We used a machine-learned model to estimate what the named method would give for every value below; these are not calculations or measurements. Some random noise has been added.

Surrogate r2SCAN predicts the bulk-to-interface segregation energy for the F interstitial at the interface that Si(001) forms with CaBi2 (remark: an idealized interface) to be about -3.1 eV.
This section concerns Cu(001) deposited over S at a coverage of 0.62 ML on MoB(112) (α-MoB structure) (remark: not checked against measurements), whose relaxed separation energy per unit area in surrogate r2SCAN is about 0.75 J/m2.
For the TiAl(101)-on-HfO2(110) (polar orthorhombic hafnia structure) interface carrying F at a coverage of 0.30 ML (remark: not checked against measurements), the relaxed work of separation (impurity left on the energetically preferred surface) at the surrogate r2SCAN level of theory is 1.1 J/m².
For Pt(001) bonded to Hf-ended SrHfO3(010) (orthorhombic perovskite structure) with an amount of O equivalent to 3/4 ML in between (remark: not checked against measurements), the interfacial work of separation expected from surrogate r2SCAN is 0.92 J/m².
Going by surrogate HSE06, the binding energy (neutral pair relative to its separate neutral parts, positive if bound) for a complex of the Se-on-Ge substitution and substitutional Ta at nearest-neighbour separation in Ge should be 1.7 eV.
The value we adopt for the surrogate r2SCAN film-substrate work of separation (including relaxation, with the impurity remaining on the surface where it is more stable) of a layer of Ag(001) on a substrate of C40-type TaSi2(11-21) with Al at an areal density of 8.7 nm^-2 sandwiched between them (remark: not checked against measurements) is about 2.0 J/m2.
Entry for Bi(0001) on rock salt-type VC(001) with 8.8 atoms of B per square nanometre between them (remark: not checked against measurements): surrogate r2SCAN relaxed film-substrate work of separation = about 0.4 J/m².
Turning to Ir(111) bonded to scheelite-type CaWO4(001) with B at a dose of 1.1e15 cm^-2 in between (remark: not checked against measurements), the surrogate r2SCAN work of separation after relaxation amounts to 0.8 J/m2.
This section concerns the nearest-neighbour configuration of the Ag-on-Si substitution and a substitutional Sn atom in Si, whose pair binding strength (energy by which the neutral pair lies below its separate neutral constituents) in surrogate HSE06 is 0.16 eV.
Note that the surrogate r2SCAN+rVV10 relaxed adhesion energy (work per area to split the interface, minimized over which surface keeps the impurity) for C-ended WC(0001) (tungsten carbide structure) coated with Os(0001), with H impurities at 1.0e15 cm⁻² at the boundary (remark: this method has passed no lab check, and failed one on pairs that react) is about 2.2 J/m².
Checked the surrogate r2SCAN interface segregation energy (lowest-energy interface site minus semiconductor bulk site) for Te on the Si sublattice at the interface of VH2 on Si(001) (remark: an idealized interface) and got about -1.90 eV.
Property: minimum segregation energy (interface minus semiconductor interior, at the most favourable site); system: an extra W atom between lattice sites at the plane of contact between W (bcc) and Si(001) (remark: an idealized interface); surrogate r2SCAN value: -2.8 eV.
Modelling the Br-on-O substitution and Sc at an interstitial site side by side in quartz-type GeO2 with surrogate HSE06, one finds that the neutral-pair binding energy (positive when the pair is more stable than its separate neutral parts) is -0.37 eV.
The surrogate HSE06 result for the pair stabilization energy (energy saved by combining two neutral defects into a neutral complex) of Ge with Zr on the Ge sublattice sitting right next to Hf on the Ge sublattice is 1.8 eV.
In the surrogate r2SCAN description of the N interstitial at the junction of Ir2Si and Si(110) (remark: an idealized interface), the energy of segregation (dopant at the optimal interface site minus dopant in the semiconductor) is about -1.0 eV.
For a substitutional Al atom located at the Ge(110)/Re (hcp) boundary (remark: an idealized interface), the surrogate r2SCAN segregation energy (dopant energy at the best interface site minus that inside the semiconductor) is about -1.07 eV.
When Pt occupying one Zn site in the first coordination shell of Sb at a site normally held by S in ZnS (remark: all defects neutral) is treated with surrogate HSE06, the defect-pair binding energy is 3.1 eV.
We consider Bi on a host lattice site at the plane of contact between Sb (arsenic type) and Si(001) (remark: an idealized interface), for which the surrogate r2SCAN interface segregation energy is -0.8 eV.
